Estimates for ideal, clean interfaces

Q: What does ML-r2SCAN+rVV10 give for BaMoO₃(111)/Ti(0001)?
A: The work of separation is 2.98 J/m².

Q: What does ML-r2SCAN+rVV10 give for Sc₂C(10-10)/TaSb₂(20-1)?
A: The work of separation is 1.89 J/m².

Task: estimate the ML-r2SCAN+rVV10 result for YB₂(11-20)/KBr(110) (remark: this method failed a lab check: work of separation).
Answer: work of separation 0.58 J/m²

Q: What does ML-r2SCAN+rVV10 give for Co₂MnGa(110)/PbZrO₃(100) (remark: this method failed a lab check: work of separation)?
A: The work of separation is 1.26 J/m².

Q: What does ML-r2SCAN+rVV10 give for R3m NiS(11-20) on R-3c LaAlO3(01-12) (remark: this method failed a lab check: work of separation)?
A: The work of separation is 1.14 J/m².

Task: estimate the ML-r2SCAN+rVV10 result for V₃Ge(100)/MgS(100) (remark: this method failed a lab check: work of separation).
Answer: work of separation 1.17 J/m²

Task: estimate the ML-r2SCAN+rVV10 result for F-43m AlSb(110) on Pmna PdP2O6(010).
Answer: work of separation 0.76 J/m²

Task: estimate the ML-r2SCAN+rVV10 result for ScVO₄(101)/CaZrO₃(100).
Answer: work of separation 1.5 J/m²

Q: What does ML-r2SCAN+rVV10 give for Fd-3m SrPd2(111) on P63/mmc C(0001)?
A: The work of separation is 0.85 J/m².

Q: What does ML-r2SCAN+rVV10 give for SrSn₂As₂(0001)/Nd(0001)?
A: The work of separation is 1.41 J/m².

Q: What does ML-r2SCAN+rVV10 give for B₁₃C₂(0001)/NdGaO₃(110) (remark: this method failed a lab check: work of separation)?
A: The work of separation is 3.38 J/m².

Task: estimate the ML-r2SCAN+rVV10 result for Zr₃O(10-11)/Cu₂ZnSnS₄(100) (remark: this method failed a lab check: work of separation).
Answer: work of separation 3.48 J/m²